Estimates for ideal, clean interfaces

We ran surrogate r2SCAN+rVV10 on B2 TbZn(111) grown on cubic PbSe(100) (remark: this method failed a lab check: work of separation) and found that its work of separation is 2.12 J/m².
When hexagonal TiSe(10-10) grown on tetragonal Cr5B3(001) is calculated with surrogate r2SCAN+rVV10, the work of separation is 3.5 J/m².
When tetragonal Hf3Ge(100) grown on monoclinic Pd7Se2(10-1) is calculated with surrogate r2SCAN+rVV10, the work of separation is 4.58 J/m².
We ran surrogate r2SCAN+rVV10 on the SrO-terminated cubic perovskite-type SrTiO3(001)–Ba(110) interface (remark: this method failed a lab check: a work of adhesion's change between two substrates) and found that its work of separation is 0.63 J/m².
When the Al-terminated 211 MAX-type Ti2AlC(0001)–Au(001) interface is calculated with surrogate r2SCAN+rVV10 (remark: this method has passed no lab check, and failed one on pairs that react), the work of separation is 3.14 J/m².
When Nowotny–Juza LiZnN(110) grown on cubic MgSe(100) is calculated with surrogate r2SCAN+rVV10, the work of separation is 0.77 J/m².
We ran surrogate r2SCAN+rVV10 on La(001) on HfC(110) (rock salt structure) (remark: this method has passed no lab check, and failed one on pairs that react) and found that its work of separation is 3.62 J/m².
We ran surrogate r2SCAN+rVV10 on cubic CuCl(100) grown on tetragonal SrTiN2(001) and found that its work of separation is 1.23 J/m².